Estimates, from a fitted model

ML-estimated volume per atom [Å³/atom]
Tm$_6$CuTe$_2$ is 26.1
PI2F6 is 20.1
Sr$_3$YbB$_3$O$_9$ is 12.55
Y$_7$BP$_2$O$_{17}$ is 12.57
Rb$_2$Al$_2$GeBr$_{10}$ is 34.8
TbSiS$_4$ is 22.4
Co$_2$H$_{10}$Ru$_{12}$S$_2$O$_{11}$ is 9.98
Ho$_3$Er$_2$Bi$_3$O$_{12}$ is 14.85
monoclinic WTeO [C2/m, No. 12] is 18.66
Zn$_9$H$_3$F$_5$O$_2$ is 12.20
In$_8$S$_{3.76}$Te$_{11.24}$ is 31.2
LaSr$_4$ClO$_8$ is 16.45
TbCuGe is 19.11
SrCu$_3$H$_2$As$_2$O$_{10}$ is 11.58
ZnH4(ClO)2 is 13.41
KCrAs2O7 is 13.73
Pt3Cu8 is 12.74
Li2TiSi3O9 is 11.11
LuAsS$_4$ is 23.2
MnSm2SO5 is 13.54
Rb$_2$ScF$_6$ is 16.96
triclinic C$_3$Fe$_2$H$_{14}$N$_2$O$_{12}$P$_3$ [P-1, No. 2] is 8.98
Fe$_{0.1}$Co$_{0.9}$CuAg$_2$F$_7$ is 13.12
Nd$_{10}$HgN$_2$O$_{21}$ is 15.19
Pr3Sc3Sb4Cl2O14 is 15.99
Yb$_6$TeO$_{12}$ is 12.69
Sr(AgAs)$_2$ is 21.9
CaAl$_4$ZnO$_8$ is 12.29
GaH8Ge5S2Cl3 is 18.18
Rb$_2$Ca$_3$S$_4$O$_{16}$ is 14.95
Ta$_3$Pt$_3$F$_{22}$ is 13.99
Tl$_2$Ir is 21.8